Approximate values from a learned model (not simulated directly).

Ba2BiO6P in R-3 was studied in ML-HSE06, where its predicted direct gap Eg,dir with spin-orbit coupling included equals 3.42 eV.